Surrogate-model predictions

Task: estimate the ML-estimated r2SCAN+rVV10 result for the Pm-3m BaMoO$_{3}$(110)/Fm-3m Ir(110) interface.
Answer: interfacial work of separation 2.15 J/m^2